Estimates, from a fitted model

# ML-estimated band-gap energy [eV]; ML-estimated volume per atom [Å³/atom]; ML-estimated Young's modulus [GPa]; ML-estimated rigidity modulus [gigapascals]; ML-estimated low-frequency dielectric constant
Na3FeB4O9 | 2.8, 11.13, 77, 30.5, 6.8
TlBrO3 | 4.2, 17.31, 34.6, 13.5, 16
HoIn3S6 (holmium indium sulfide) | 1.2, 22.0, 72, 28.3, 21
AgBiCl4 (silver bismuth chloride) | 3.0, 25.8, 22.8, 8.6, 20
Ag3Au3S8Tl4 | 1.2, 23.4, 30.5, 11.6, 19
cubic Ca0.97Co0.03S (calcium cobalt sulfide) (Fm-3m, no. 225) | 4.0, 22.9, 101, 42.1, 10
Na2Sn(TiSe2)2 | 0.8, 22.4, 63, 24.7, 20
Ca0.14Sn0.86S (calcium tin sulfide) | 1.2, 24.5, 51, 21.4, 43
cubic CrCu3Se4 (chromium copper selenide) (P-43m, no. 215) | 0.71, 21.4, 45.7, 18.4, 9
AlSb0.01As0.99 | 2.1, 22.8, 104, 42.5, 10
Rb7Sn6Br10Cl9 | 2.6, 34.7, 20.0, 7.8, 20
Sr4V2ZnO10 (strontium vanadium zinc oxide) | 3.2, 14.03, 113, 43.8, 13
Cs2OsAg2S4 (cesium osmium silver sulfide) | 1.5, 27.7, 25.1, 9.7, 8
Ba6Sc2Ga2GeSe14 | 1.9, 28.3, 55, 21.8, 14
Nb3Cl6.8F1.2 | 1.2, 21.5, 45.6, 17.8, 7.3
Ni3SnS5 (nickel tin sulfide) | 0.71, 16.67, 101, 38.8, 15
K8HfW6O24 (potassium hafnium tungsten oxide) | 4.2, 16.46, 54, 21.0, 12
Y2PbO4 (yttrium lead oxide) | 3.5, 15.45, 126, 48.7, 25
RbZn2BBr2S3 | 4.7, 27.4, 26.2, 10.1, 5.8
Mn0.42Zn0.58SnN2 (manganese zinc tin nitride) | 1.4, 12.60, 200, 79, 16
BaGe0.8Ti0.2O3 | 4.1, 15.98, 105, 40.2, 14
Cs4Ag3Bi9S17 | 1.0, 27.8, 44.8, 17.7, 53
V0.9In0.1Cl3 (vanadium indium chloride) | 2.0, 23.4, 25.4, 9.7, 5.1
B0.95C0.05N | 5.8, 8.55, 332, 141, 6.6
AsRhSe4 | 1.1, 22.2, 56, 22.5, 16
La2Ni2S2O3 | 1.2, 15.45, 124, 47.7, 23
Mg2AlAgTe4 (magnesium aluminum silver telluride) | 2.4, 31.1, 39.7, 14.6, 8
NbSeN | 1.0, 17.22, 127, 49.4, 24
Pr2Li2SnS6 (praseodymium lithium tin sulfide) | 2.2, 21.6, 68, 27.4, 18
Dy2Cu2TeP4Se12 | 1.6, 24.8, 39.0, 15.4, 12
B3Te10I3O13 | 2.6, 20.6, 41.6, 16.8, 11
Zn3PSe4I | 2.5, 25.7, 43.7, 16.9, 10